{"formula": "(11-20)-oriented NiY3LaTe4 surface", "sg": "R3m, no. 160", "xc": "ML-r2SCAN", "WF [eV]": 3.22}
{"formula": "(331)-oriented SnInAl3Mg7Ca6 surface", "sg": "Fm-3m, no. 225", "xc": "ML-r2SCAN", "WF [eV]": 3.24}
{"formula": "(010)-oriented Be4Ti3Si4 surface", "sg": "Immm, no. 71", "xc": "ML-r2SCAN", "WF [eV]": 4.63}
{"formula": "(110)-oriented Ni2Mg surface", "sg": "I4/mmm, no. 139", "xc": "ML-r2SCAN", "WF [eV]": 4.08}